Surrogate-model predictions

| Formula | Method | Remark | Result |
|---|---|---|---|
| Cmc2₁ Ag₅SbS₄ (110) on top of I4₁/amd ThCl₄ (100) | surrogate r2SCAN+rVV10 | - | interface separation energy 0.46 J/m^2 |
| P6̄m2 WC (101̄1) on top of Pm3̄m FeCo (110) | surrogate r2SCAN+rVV10 | - | interface separation energy 4.44 J/m^2 |
| Fm3̄m Au (111) on top of Pm3̄m Ba₃SnO (100) | surrogate r2SCAN+rVV10 | - | interface separation energy 1.98 J/m^2 |
| I4/mcm Pt₃Ge (112) on top of Pnma Sb₂Se₃ (101) | surrogate r2SCAN+rVV10 | this method failed a lab check: work of separation | interface separation energy 1.18 J/m^2 |
| P3̄m1 Ta₂C (0001) on top of P4/mbm Mo₃B₂ (110) | surrogate r2SCAN+rVV10 | - | interface separation energy 5.92 J/m^2 |
| Fm3̄m Co₂MnSn (110) on top of P4₂/mnm GeO₂ (100) | surrogate r2SCAN+rVV10 | this method failed a lab check: work of separation | interface separation energy 1.47 J/m^2 |
| P6₃/mmc AlTi₄N₃ (0001) on top of Cmcm CaSO₄ (001) | surrogate r2SCAN+rVV10 | this method failed a lab check: work of separation | interface separation energy 0.83 J/m^2 |
| Pnma NiSi (111) on top of R3̄m NaRhO₂ (101̄4) | surrogate r2SCAN+rVV10 | this method failed a lab check: work of separation | interface separation energy 2.36 J/m^2 |
| Pnma Ir2Si(010) on Fm-3m YB12(100) | surrogate r2SCAN+rVV10 | - | interface separation energy 3.7 J/m^2 |
| Cu (111) bonded to O-terminated PdCoO₂ (0001) | surrogate r2SCAN+rVV10 | this method has passed no lab check, and failed one on pairs that react | work of interfacial separation per unit area 3.05 J/m^2 |
| P4₂/mnm Ti₂N (110) on top of Fm3̄m NdSb (100) | surrogate r2SCAN+rVV10 | - | interface separation energy 2.11 J/m^2 |
| Sn (100) bonded to LiGaO₂ (010) | surrogate r2SCAN+rVV10 | this method failed a lab check: a work of adhesion's change between two substrates | work of interfacial separation per unit area 0.86 J/m^2 |